Surrogate-model predictions

surrogate r2SCAN+rVV10 run on Tl(0001) bonded to graphite-type C(0001) (remark: this method failed its lab check) finished: work of separation = 0.41 J/m²
surrogate r2SCAN+rVV10 run on MoP(10-11) on top of ZrNi₃(10-10) finished: work of separation = 4.44 J/m²
surrogate r2SCAN+rVV10 run on Pm-3m ZrRh3(100) on I4/mmm SrGa4(101) finished: work of separation = 3.89 J/m²
surrogate r2SCAN+rVV10 run on Y₃TaO₇(100) on top of Cu₂SnS₃(010) finished: work of separation = 1.01 J/m²
surrogate r2SCAN+rVV10 run on CuPd(110) bonded to Ta₂Si(112) (remark: this method has passed no lab check, and failed one on pairs that react) finished: work of separation = 4.01 J/m²
surrogate r2SCAN+rVV10 run on R3m InSe(0001) on Ibam Ba2ZnSb2(110) finished: work of separation = 0.33 J/m²
surrogate r2SCAN+rVV10 run on Fe₃O₄(110) on top of MgRh₂O₄(110) (remark: this method failed a lab check: work of separation) finished: work of separation = 2.7 J/m²
surrogate r2SCAN+rVV10 run on CuAu(101) bonded to NbC(110) (remark: this method has passed no lab check, and failed one on pairs that react) finished: work of separation = 3.29 J/m²